Surrogate-model predictions

Within ML-predicted hybrid DFT (HSE06), the V_{O}–N_{i} center in m-hafnium(IV) oxide is found to have an E_bind for Fermi level at the conduction band minimum (positive if bound) of 0.59 eV. Within ML-hybrid DFT (HSE06), the N_{Si}–K_{i} center in elemental silicon-I is found to have an E_bind for (N_{Si}-K_{i})[+] from N_{Si}[0] + K_{i}[+] (positive if bound) of 0.43 eV. The Zr_{Si}–C_{i} center in alpha-quartz silicon(IV) oxide in P3_221 was studied in ML-hybrid DFT (HSE06), where its E_bind for (Zr_{Si}-C_{i})[2+] from Zr_{Si}[0] + C_{i}[2+] (positive if bound) equals 0.71 eV. Within surrogate hybrid DFT (HSE06), In on Ga's site next to interstitial C in zinc-blende GaAs in F-43m is found to have an E_bind for Fermi level in the middle of the gap (positive if bound) of 0.17 eV.